Machine-learning estimates for possibly hypothetical materials.

ML-r2SCAN run on Sn2Sc3S6 (P-6m2) finished: interband ε2 (1.25 eV) = 2.08